Surrogate-model predictions

## I4/mmm Bi2O2Te(103) on Pm-3m CsAu(110)
surrogate r2SCAN+rVV10 results
work of separation per unit area: 0.61 J/m2